Estimated by a model fitted to DFT

Task: estimate the surrogate HSE06 result for the Ni_i-O_i pair in diamond cubic Si.
Answer: fixed-charge binding energy (q = 0) 0.36 eV

Task: estimate the estimated HSE06 result for the Fe interstitial in charge state +3 in β-Si3N4.
Answer: kinetic barrier to long-range diffusion 0.38 eV